Estimates for ideal, clean interfaces

estimated r2SCAN+rVV10 predicts that Pnma FeB (210)/R3̄m NaYS₂ (101̄4) (remark: this method failed a lab check: work of separation) has a work of separation of 1.16 J/m^2.